{"compound": "Ca3LaP3 (calcium lanthanum phosphide)", "space_group": "P2_13, No. 198", "method": "ML-DFT-r2SCAN", "hydrostatic bulk modulus [GPa]": 56}